Neural-network predictions for possibly hypothetical materials:

We ran ML-r2SCAN+rVV10 on a bilayer of HfNBr (remark: this method failed a lab check) and found that its interfacial work of separation is 0.254 J m⁻². We ran ML-r2SCAN+rVV10 on a bilayer of ClSe2 (remark: this method failed a lab check) and found that its interfacial work of separation is 0.253 J m⁻². We ran ML-r2SCAN+rVV10 on bilayer ReAg2I6 (remark: this method failed a lab check) and found that its interfacial work of separation is 0.245 J m⁻². We ran ML-r2SCAN+rVV10 on bilayer Mn2Te5 (remark: this method failed a lab check) and found that its interfacial work of separation is 0.466 J m⁻².